Machine-learning estimates, not calculations

At the estimated r2SCAN+rVV10 level, the AlGaN₂(010) (Pmc2₁) [wurtzite (10-10)]/KPrS₂(0001) (R3̄m) interface shows an ideal work of separation of 0.4 J m⁻².